Properties predicted by machine learning.

With ML-r2SCAN+rVV10, we obtain for Ba9Bi3O2 (P-3m1) a mass per unit volume of 6.40 g/cm3.
With ML-r2SCAN meta-GGA, we obtain for Ir3ZnSn (P21/m) a reflectance (λ = 450 nm) of 56.1 %.